Surrogate-model predictions for real and hypothetical materials (not simulated directly)

1. NaNiIrF₆ (space group P4₂nm): ML-r²SCAN+U mean electron effective mass 13 electron masses